Estimated by a model fitted to DFT

crystal; space group; system; method; remark; result
4H-SiC; -; nearest-neighbour pair of Ba substituting for Si and the H_i defect; ML-HSE06; -; E_B (neutral) 3.21 eV
monoclinic HfO2; -; nearest-neighbor pair of interstitial copper and a V_O vacancy; estimated HSE06; shallow levels aren't counted; (+4/+3) level measured from the valence band maximum 1.53 eV
α-Al2O3; -; Hf_Al substitutional defect in the first coordination shell of one Fe atom in place of a host Al atom; surrogate HSE06; -; binding energy (positive if they attract) (Fermi level at mid-gap) 0.81 eV
monoclinic Ga2O3; -; Ca on the Ga sublattice immediately neighbouring a vacancy left by a missing Ga atom; estimated HSE06; shallow levels aren't counted; transition level above valence band (-1/-2) 2.1 eV
wurtzite ZnO; P63mc; nearest-neighbor pair of nitrogen replacing an oxygen atom and an Al_Zn substitution; estimated HSE06; shallow levels aren't counted; +1/0 level relative to the VBM 0.57 eV
monoclinic ZrO2; P21/c; W at a site normally held by Zr as a nearest neighbour of a single F interstitial; ML-HSE06; shallow levels aren't counted; ε(-1/-2) referenced to the valence band edge 4.93 eV
GaAs; -; interstitial vanadium diffusion, singly positive; ML-predicted DFT-r2SCAN; -; migration barrier 0.95 eV
silicon; -; N_i interstitial beside Au at a Si site; estimated HSE06; -; Fermi-level-dependent binding energy at the conduction band's bottom 1.13 eV
zinc-blende GaP; -; nearest-neighbor pair of sulfur substituting for phosphorus and niobium in place of one gallium atom; ML-HSE06; shallow levels aren't counted; transition level above valence band (+1/0) 1.65 eV
ZnTe; F-43m; Sr_i, q = +2, zinc-blende; estimated r2SCAN; -; migration barrier 1.27 eV
bixbyite In2O3; Ia-3; F on O's site next to interstitial Fe; surrogate HSE06; -; equilibrium binding energy at the host's own trapped hole's level -1.49 eV
β-Si3N4; -; complex of As in place of one N atom and I substituting for N; surrogate HSE06; -; pair binding energy at total charge +2 0.29 eV
GeO2; P42/mnm; migration of interstitial carbon, rutile, charge +2; surrogate HSE06; -; migration barrier 1.54 eV
InGaZnO4; P2/m; La on In's site next to a vacancy of Zn, an ordered alloy; surrogate HSE06; -; binding energy (positive if they attract) (between neutral defects) 0.34 eV
TiSi2; Fddd; vacancy-assisted Bi on Ti sites (with V_Ti), C54; estimated r2SCAN; -; activation energy for migration 4.35 eV
wurtzite GaN; -; substitutional Mn on the Ga site as a nearest neighbour of substitutional Ba on the Ga site; estimated HSE06; -; charge-neutral pair binding energy 1 eV
Hf0.5Zr0.5O2 in hafnia's polar orthorhombic form, with Hf and Zr in alternate (001) planes; -; first-neighbour pair formed by one Te atom in place of a host O atom and the In_Zr substitutional defect; ML-predicted HSE06; -; energy released by the reaction In_Zr(-1) + Te_O(+2) → In_Zr–Te_O(+1) 0.91 eV
bulk 2H-MoS2; -; P_S substitution paired with tin at a molybdenum site; surrogate HSE06; -; E_B (neutral) 0.31 eV
2H-AlN; -; Mn on Al's site next to a vacancy of N; estimated HSE06; shallow levels aren't counted; transition level above valence band (+1/0) 1.74 eV